ML-r²SCAN+rVV10 gives tetragonal intermetallic ThMgBi2 in P4/nmm a bulk modulus of 61 GPa.